Formula & Space group & Case & Functional & Remark & Result \\
\hline
AgHf2S4 & Fd-3m & neutral Hf monovacancy, Hf-rich conditions & ML-DFT-r2SCAN & - & formation energy E_f 2.6 eV \\
KAs3O8 & P21/c & - & ML-DFT-r2SCAN & - & me* 0.5 m₀ \\
amorphous Si72Zr15B13 oxynitride with 20% N & - & - & ML-r2SCAN with HSE06's shift & a learned potential made the glass; this method failed a lab check & estimated band gap energy by the Tauc method 4.6 eV \\
C18H30N4S2(001) surface & P-1 & from the bulk band edges & ML-DFT-HSE06 & - & ionization potential 5.2 eV \\
Sc2Pt/AlGaN2(10-10) stack & - & - & ML-DFT-r2SCAN & - & areal energy density of the interface -0.9 J/m^2 \\
EuSc3(BO3)4 & C2/c & - & ML-DFT-r2SCAN & - & electronic contribution to the dielectric constant 4.0 \\
Pm-3m ZrIr3(100) on top of Cmc2_1 K2S3(110) & - & - & ML-r2SCAN+rVV10 & this method failed a lab check & separation work 2.4 J/m^2 \\
P63/mmc AuSn(10-11) on C2/c BiO2(100) & - & - & ML-r2SCAN+rVV10 & this method failed a lab check & separation work 1.2 J/m^2 \\
Si/Be0.6Al0.4O1.03N0.11 interface & - & - & ML-r2SCAN with hybrid band edges & a learned potential made the glass; this method failed a lab check & CBO (insulator relative to the semiconductor) 2.0 eV \\
amorphous As35Ge19Ga13S26Te7 & - & - & ML-r2SCAN+D3 & a learned potential made the glass & formation energy per atom -0.2 eV atom⁻¹ \\
Cu3RhZn2 & Pmma & - & ML-r2SCAN, from the Fermi surface & - & average unscreened plasma frequency 5.2 eV \\
Ba3AlSb3 & Pnma & (100) surface & ML-BEEF-vdW, on RPBE's structures & - & O adsorption energy (BEEF-vdW) -0.5 eV \\
C4Mo4Y & I4/m & - & ML-DFT-r2SCAN & - & G-modulus 127 GPa \\
Br5Cl2Cs3Mg2 & I4/mmm & - & ML-r2SCAN+rVV10 & - & me* 0.4 m₀ \\
CaRhBi3 & I4mm & (001) surface & ML-RPBE & - & adsorption energy of CO calculated with the RPBE functional -0.8 eV \\
CdP2 & R-3 & - & ML-r2SCAN+rVV10 & - & αV/3 at 300 K 7 ppm/K \\
As2La4PSe(001) surface & P2/m & - & ML-DFT-r2SCAN & - & work function φ 3.2 eV \\
TiN(001) on a Sc2O3(110) substrate & - & - & ML-r2SCAN+rVV10 with HSE06 band edges & - & n-type barrier height 1.5 eV \\
SbPO4 & P21/m & In on Sb's site & ML-DFT-HSE06 & further charges may be stable & (0/−1) thermodynamic transition level above the valence band edge 2.6 eV \\
GeMnO4Pb(001) surface & Pnma & from the bulk band edges & ML-DFT-r2SCAN & - & ionization potential 5.0 eV \\
tantalum tungsten oxide glass (Ta0.65W0.35O2.675) & - & - & ML-r2SCAN with HSE06's shift & a learned potential made the glass; this method failed a lab check & estimated band gap energy by the Tauc method 4.2 eV \\
S-As glass (18 at.% As, balance S) & - & - & an ML model of a learned potential & - & ρ 2.4 g cm⁻³ \\
In-Ge-O glass (cation ratio In:Ge = 80:20) & - & - & ML-r2SCAN+rVV10 & a learned potential made the glass & ρ 6.4 g cm⁻³ \\
As2GaLiZn & Fdd2 & Li monovacancy & ML-r2SCAN with HSE06 band edges & further charges may be stable & (0/−1) thermodynamic transition level above the valence band edge 0.0 eV \\
CuO5Sb2Sr & R-3 & - & ML-DFT-r2SCAN & without LO-TO splitting & highest-frequency Γ mode without LO–TO splitting 705 cm⁻¹ \\
Bi(01-12)–1L-h-BN interface & - & - & ML-r2SCAN+rVV10 & - & Wad (unrelaxed) 0.3 J/m^2 \\
Se-Sb-Si-Ge glass (16 at.% Sb, 13 at.% Si and 13 at.% Ge, balance Se) & - & - & ML-r2SCAN with HSE06's shift & a learned potential made the glass; this method failed a lab check & estimated band gap energy by the Tauc method 1.5 eV \\
Dy5Tl3 & I4/mcm & - & ML-DFT-r2SCAN & - & incompressibility 59 GPa \\
Hf7O16Th & P-1 & T/K = 300 & ML-DFT-r2SCAN & - & kL (no isotope scattering) 6 W m⁻¹ K⁻¹ \\
ErRhS3 & Pnma & - & ML-DFT-r2SCAN & without LO-TO splitting & highest-frequency Γ mode without LO–TO splitting 369 cm⁻¹ \\
Pnma BiF3(010) on top of Cmcm Nb2B3(010) & - & - & ML-r2SCAN+rVV10 & this method failed a lab check & separation work 2.3 J/m^2 \\
BeO & P6_3mc & Ga replacing Be & ML-DFT-HSE06 & further charges may be stable & (+1/0) thermodynamic transition level above the valence band edge 7.2 eV \\